Machine-learning estimates, not calculations

According to ML-DFT-HSE06, the lithium-vacancy pair (LiAl–VAl) in AlN (remark: shallow levels aren't counted) has a (0/+) charge transition level above the VBM of 1.09 eV.

According to ML-predicted DFT-HSE06, the beryllium-oxygen pair (Be_{i}–O_{i}) in Ge (remark: shallow levels aren't counted) has a (0/2+) charge transition level above the VBM of 0.34 eV.

According to estimated DFT-HSE06, a complex of a substitutional nitrogen dopant and the vanadium interstitial in Si (remark: shallow levels aren't counted) has a (0/+) charge transition level above the VBM of 0.54 eV.

At the ML-DFT-HSE06 level, the phosphorus-tantalum pair (PO–TaHf) in baddeleyite-type HfO2 (remark: shallow levels aren't counted) shows a (0/2+) charge transition level above the VBM of 2.17 eV.

At the ML-predicted DFT-HSE06 level, the nitrogen-yttrium pair (NO–YZn) in ZnO (remark: shallow levels aren't counted) shows a (+/4+) charge transition level above the VBM of 0 eV.

At the ML-predicted DFT-HSE06 level, the tungsten-oxygen pair (W_{Al}–O_{i}) in alpha-Al2O3 (remark: shallow levels aren't counted) shows a (3−/2−) charge transition level above the VBM of 7.39 eV.

According to ML-DFT-HSE06, the sodium-phosphorus pair (NaGa–PN) in GaN (remark: shallow levels aren't counted) has a (0/2+) charge transition level above the VBM of 0.93 eV.

According to ML-predicted DFT-HSE06, the titanium-yttrium pair (TiLa–YLa) in A-La2O3 (remark: shallow levels aren't counted) has a (0/+) charge transition level above the VBM of 3.91 eV.

At the ML-predicted DFT-HSE06 level, the phosphorus-nitrogen pair (P_{Se}–N_{i}) in 2H-WSe2 (remark: shallow levels aren't counted) shows a (0/+) charge transition level above the VBM of 0.62 eV.

At the ML-predicted DFT-HSE06 level, the lanthanum-oxygen pair (La_{Ga}–O_{i}) in InGaZnO4 (space group P2/m, monoclinic) (compositionally ordered alloy) (remark: shallow levels aren't counted) shows a (2−/0) charge transition level above the VBM of 2.56 eV.

At the estimated DFT-HSE06 level, the palladium-tin pair (PdSi–SnC) in 4H-SiC (remark: shallow levels aren't counted) shows a (−/0) charge transition level above the VBM of 1.7 eV.

At the ML-estimated DFT-HSE06 level, Ca on Sn's site next to S on O's site in rutile SnO2 (space group P42/mnm) (remark: shallow levels aren't counted) shows a (2−/0) charge transition level above the VBM of 2.26 eV.

According to ML-estimated DFT-HSE06, the hafnium-phosphorus pair (HfZr–PO) in zircon-type ZrSiO4 (remark: shallow levels aren't counted) has a (0/+) charge transition level above the VBM of 2.8 eV.

According to surrogate DFT-HSE06, the carbon-iron pair (CSi–FeSi) in low quartz (SiO2) (remark: shallow levels aren't counted) has a (−/0) charge transition level above the VBM of 2.4 eV.

At the ML-predicted DFT-HSE06 level, the magnesium-rhenium pair (MgZr–ReZr) in monoclinic ZrO2 (remark: shallow levels aren't counted) shows a (0/+) charge transition level above the VBM of 2.6 eV.

At the ML-DFT-HSE06 level, Zn on Sc's site next to a vacancy of Sc in cubic Sc2O3 (space group Ia-3) (remark: shallow levels aren't counted) shows a (2−/−) charge transition level above the VBM of 2.1 eV.

According to ML-DFT-HSE06, the magnesium-yttrium pair (MgSi–YSi) in Si2N2O (space group Cmc2_1, orthorhombic) (remark: shallow levels aren't counted) has a (0/+) charge transition level above the VBM of 0.5 eV.

According to ML-estimated DFT-HSE06, the silver-yttrium pair (AgSi–YSi) in HfSiO4 (space group I4_1/amd, tetragonal) (remark: shallow levels aren't counted) has a (+/2+) charge transition level above the VBM of 0.45 eV.

According to ML-estimated DFT-HSE06, the arsenic-phosphorus pair (AsMg–PO) in MgO (remark: shallow levels aren't counted) has a (0/+) charge transition level above the VBM of 3.01 eV.